Q: What does ML-r2SCAN meta-GGA give for Sr and Sn on each other's sites in Sn2SrGeSe4 (I-42m) (charge: 0)?
A: The energy to exchange two nearby atoms is -0.10 eV.

Task: estimate the ML-r2SCAN meta-GGA result for the Sr–Lu antisite pair in Sr3Lu4Zr2Mo6O25 (P1) (charge: 0).
Answer: energy to exchange two nearby atoms 0.94 eV

Task: estimate the ML-r2SCAN meta-GGA result for As and Cu on each other's sites in CaCuAs (I41md) (charge: 0).
Answer: energy to exchange two nearby atoms 2.18 eV

Q: What does ML-r2SCAN meta-GGA give for the Ag–Pt antisite pair in Pt3Ag (I4/mcm) (charge: 0)?
A: The energy to exchange two nearby atoms is 0.09 eV.

Task: estimate the ML-r2SCAN meta-GGA result for the W–Ta antisite pair in TaWN (P4/nmm) (charge: 0).
Answer: energy to exchange two nearby atoms 1.38 eV

Q: What does ML-r2SCAN meta-GGA give for the Sn–Si antisite pair in Y2Rh4SnSi3 (P-4m2) (charge: 0)?
A: The energy to exchange two nearby atoms is -0.02 eV.

Q: What does ML-r2SCAN meta-GGA give for the La–Cr antisite pair in Rb3La6CrFe3O18 (R-3) (charge: 0)?
A: The energy to exchange two nearby atoms is 2.48 eV.

Task: estimate the ML-r2SCAN meta-GGA result for the Si–Ru antisite pair in RuSi (ruthenium monosilicide) (P2_13) (charge: 0).
Answer: energy to exchange two nearby atoms 3.43 eV